A fitted model's guesses for known or invented materials (not first-principles results)

hexagonal La₃Y₃FeGe₂Te₁₄ in P6₃mc by ML-HSE06 hybrid DFT => electronic part of the relative permittivity (εel) 9.6
triclinic RaP₈ in P1̄ by ML-HSE06 hybrid DFT => electronic part of the relative permittivity (εel) 9.0
BeMoO4 in Pm-3n by ML-r2SCAN meta-GGA => r2SCAN electronic dielectric constant 2.38
tetragonal Ba₂CaPa₃Mo₆O₂₄ in I4̄ by ML-HSE06 hybrid DFT => electronic part of the relative permittivity (εel) 5.63
monoclinic Si(PO₄)(OH) in C2/m by ML-r2SCANh => electronic part of the relative permittivity (εel) 2.58
triclinic Cd₃SrTa₂O₉ in P1̄ by ML-r2SCAN meta-GGA => electronic part of the relative permittivity (εel) 4.41
hexagonal HgS in P6₃/mmc by ML-HSE06 hybrid DFT => electronic part of the relative permittivity (εel) 7.18
tetragonal Pa₂ZnSnMoO₁₀ in P4bm by ML-r2SCAN meta-GGA => r2SCAN electronic dielectric constant 5.56